Estimates for ideal, clean interfaces

Crystal; Theory; Remark; Work of separation W_sep [J/m^2]
P4/mmm FePd(001) on F-43m BeS(100); estimated r²SCAN+rVV10; this method failed a lab check: work of separation; 2
Be(10-11) on a Ta(110) substrate; estimated r²SCAN+rVV10; -; 4.3
I-42d AgGaTe2(101) on Immm RbO(011); estimated r²SCAN+rVV10; -; 0.3
AlTi4N3(0001) on a BaAg5(0001) substrate; estimated r²SCAN+rVV10; -; 3.1
Ag(001) coating on AlN(10−10); estimated r²SCAN+rVV10; this method failed its lab check; 1.5
CoB(001) on a Ti6Ge5(010) substrate; estimated r²SCAN+rVV10; -; 3.5
Fd-3m Ag2MoO4(110) on R-3c LaAlO3(11-20); estimated r²SCAN+rVV10; -; 1.2
C2/m NbAs2(20-1) on I4/mcm Fe2B(211); estimated r²SCAN+rVV10; -; 2.8
Pm-3m ScRh3(111) on R-3 ScCl3(0001); estimated r²SCAN+rVV10; this method failed a lab check: work of separation; 0.5
Immm LiC(011) on P4/nmm Bi2OS2(001); estimated r²SCAN+rVV10; -; 0.4
P2/c InTaO4(010) on P-3m1 MgI2(0001); estimated r²SCAN+rVV10; -; 0.3
K(110) on a Sr3V2O8(01-15) substrate; estimated r²SCAN+rVV10; this method failed a lab check: work of separation; 0.6
CuSe2(101) on a Pm(0001) substrate; estimated r²SCAN+rVV10; -; 3.4
Cs2P3(001) on a MgWO4(010) substrate; estimated r²SCAN+rVV10; -; 0.3
Ta4AlC3(0001) on a MoB(001) substrate; estimated r²SCAN+rVV10; -; 5.5
Co(0001) on TiAl-ended Ti3AlC(111) (antiperovskite structure); estimated r²SCAN+rVV10; this method has passed no lab check, and failed one on pairs that react; 4.7
TbAs(100) on an AlF3(10-14) substrate; estimated r²SCAN+rVV10; this method failed a lab check: work of separation; 0.8
Pm-3m Fe4N(111) on P-3m1 TiS2(0001); estimated r²SCAN+rVV10; this method failed a lab check: work of separation; 2.3
PrHg(110) on a TaN(10-10) (P-6m2) substrate; estimated r²SCAN+rVV10; -; 2.1
CoGe2(110) on a SrTa4O11(10-12) substrate; estimated r²SCAN+rVV10; this method failed a lab check: work of separation; 1.3
RuAl(110) coating on Ga-ended Ti2GaC(0001); estimated r²SCAN+rVV10; this method has passed no lab check, and failed one on pairs that react; 3.8
SrBi2O4(100) on a RbO(011) substrate; estimated r²SCAN+rVV10; -; 0.2
Pmmn Ag3Sn(021) on I4/mmm TiAl3(101); estimated r²SCAN+rVV10; -; 2.3
Ti2AlN(0001) on a SrH2(001) substrate; estimated r²SCAN+rVV10; this method failed a lab check: work of separation; 1.7